compound; space group; system; theory; remark; result
Zr13Ag2Sb5; P63/mmc, no. 194; (0001) slab; ML-DFT (r2SCAN); -; surface energy γ 1.50 J/m²
Cd0.1875Mg0.8125S–In0.1875Al0.8125As0.5Sb0.5 heterointerface, (001) orientation, at the in-plane lattice constant of In0.1875Al0.8125Sb; -; -; ML-HSE06 with spin–orbit coupling; this method failed a lab check; valence band offset Ev(Cd0.1875Mg0.8125S) − Ev(In0.1875Al0.8125As0.5Sb0.5) -1.88 eV
TiSb2/AlN(0001); -; -; ML-r2SCAN with HSE06 band edges; this method failed a lab check; Schottky barrier Φn 2.17 eV
Mn5Pt7O24; C2/m, no. 12; -; ML-r2SCAN+U; -; shear elastic modulus 68 GPa
RuAsS; P21/c, no. 14; (001) slab, from the bulk band edges; ML-DFT (r2SCAN); -; IP 5.43 eV
TeO2(110) [P41212]/Y2Si2O7(010) [C2/m] heterojunction, fit 2; -; -; ML-r2SCAN+rVV10 with HSE06 band edges; -; valence band offset Ev(TeO2) − Ev(Y2Si2O7) 0.75 eV
Ba8P5H; I-4, no. 82; -; ML-hybrid DFT (HSE06); -; predicted band gap Eg 1.79 eV
Cs3Sr2NpO6; C2/m, no. 12; -; ML-DFT (r2SCAN); -; effective mass of a hole (m*h) 25.0 m0
Zr5MgSe5; C2/m; (101) surface; ML-DFT (r2SCAN); -; electron work function 3.40 eV
Ir(111) on PbF2(110) (fluorite structure); -; -; ML-r2SCAN+rVV10 with HSE06 band edges; -; Schottky barrier Φn 2.93 eV
HoCo8Ge6Te11; Pm, no. 6; -; ML-r2SCAN+rVV10; -; bulk modulus B0 98 GPa
KDyTi3Sn2O12; R3m, no. 160; -; ML-DFT (r2SCAN); -; electronic part of the relative permittivity (εel) 4.75
YInTeO6; P312; -; ML-DFT (r2SCAN); -; shear elastic modulus 68 GPa
CuNi3O6; R3, no. 146; -; ML-hybrid DFT (HSE06); -; predicted band gap Eg 0.69 eV
Zn6Te5Se; Cm, no. 8; -; ML-DFT (r2SCAN); -; r2SCAN electronic dielectric constant 7.57
amorphous Si50B28Zr22 oxide; -; -; ML-r2SCAN+rVV10; a learned potential made the glass; Young's modulus (Y) 58 GPa
film of SnF3(111) [Fm-3m] on Zr3AlN(001) [Cmcm]; -; -; ML-r2SCAN+rVV10; this method failed a lab check; W_sep 2.81 J/m²
Ta4Os2As; Fd-3m, no. 227; -; ML-r2SCAN, quasi-harmonic to first order; -; direction-averaged linear expansion coefficient αL(300 K) computed with the r2SCAN functional 6.3 ppm/°C
Zn(0001) on MoC(10−11) (tungsten carbide structure); -; -; ML-r2SCAN+rVV10; this method failed a lab check; W_sep 2.43 J/m²
Co7SnP16O32; P21, no. 4; -; ML-r2SCAN+U; -; electron effective mass m* 20.1 m0
β-Al1.5In0.5O3–β-AlGaO3 heterointerface, (−201) orientation, at the in-plane lattice constant of β-In0.25Ga1.75O3; -; -; an ML model of a dielectric-dependent hybrid with spin–orbit coupling; this method failed a lab check; valence band offset Ev(β-Al1.5In0.5O3) − Ev(β-AlGaO3) 0.01 eV
carbon in molybdenum at 600 K; -; -; ML-DFT (r2SCAN); -; free energy of solute segregation to grain boundaries -2.26 eV
AgNpSbS4; Imma, no. 74; -; ML-r2SCAN+rVV10; without LO-TO splitting; top zone-centre optical mode 327 cm^-1
Ti2CuIn8; R-3m; -; ML-DFT (r2SCAN); -; shear elastic modulus 30.7 GPa
Pm-3m TlCl(110) on Pnma Ca2Ge(001); -; -; ML-r2SCAN+rVV10 with HSE06 band edges; -; valence band offset Ev(TlCl) − Ev(Ca2Ge) -2.62 eV
Bi(0001) on ZrO2(210) (polar orthorhombic hafnia structure); -; -; ML-r2SCAN+rVV10; this method failed a lab check; W_sep 0.48 J/m²
IrSe; P63/mmc, no. 194; (21-30) slab; ML-DFT (r2SCAN); -; electron work function 4.98 eV
Y3Ir2Ge3; Cmcm; -; ML-DFT (r2SCAN); -; predicted band gap Eg 0.00 eV
monolayer InSe on Pt(111); -; -; ML-r2SCAN+rVV10; -; unrelaxed interfacial cleavage energy 0.88 J/m²
amorphous Si22Ge2Te47Se29; -; -; ML-r2SCAN+D3; a learned potential made the glass; ΔEf -0.11 eV per atom
Ca3MnBr8; R-3m, no. 166; -; ML-r2SCAN+U+rVV10; -; electron effective mass m* 1.34 m0
amorphous In52Ti26Ga14As8 oxide; -; -; ML-DFT (r2SCAN); a learned potential made the glass; zero-frequency dielectric constant 17.2